{"formula": "ZnTe/ZnSe0.5Te0.5 on Al0.8125Ga0.1875Sb(001)", "xc": "ML-HSE06 + SOC", "remark": "this method failed a lab check", "Ec(second layer) - Ec(first layer) [eV]": -0.51}
{"formula": "junction between GaAsSb (Sb content 43.75%) and Al₀.₆₂₅Ga₀.₃₇₅P₀.₇₅Sb₀.₂₅, coherently strained to (110)-oriented Ge", "xc": "ML-HSE06 + SOC", "remark": "this method failed a lab check", "Ec(second layer) - Ec(first layer) [eV]": 0.01}
{"formula": "junction between AlGaAs (Al content 12.5%) and AlGaSb (Al content 6.25%), coherently strained to (001)-oriented GaAs", "xc": "ML-HSE06 + SOC", "remark": "this method failed a lab check", "Ec(second layer) - Ec(first layer) [eV]": 0.10}
{"formula": "In0.5Ga0.5P/Hg0.125Zn0.5Cd0.375S on GaP(001)", "xc": "ML-HSE06 + SOC", "remark": "this method failed a lab check", "Ec(second layer) - Ec(first layer) [eV]": -0.48}